Properties predicted by machine learning for materials that may not exist (not simulated directly)

Compound	Symmetry	Functional	Remark	Highest optical phonon frequency at Γ [cm-1]
Ca2Pd2Te	R-3m	ML-DFT (r2SCAN)	without LO-TO splitting	200